Rough figures, taken from calculations and perturbed at random

formula; space group; system; functional; remark; (2−/3−) triple acceptor level above the valence band [eV]
InGaZnO4 (IGZO); P2/m; complex of an indium monovacancy and a substitutional magnesium impurity at the zinc site, ordered alloy structure; approximate HSE06; "Mg_Zn–v_In(-2) can rearrange into a lower defect; Mg_Zn–v_In(-3) can rearrange into a lower defect; Mg_Zn–v_In can rearrange into a lower defect"; 1.68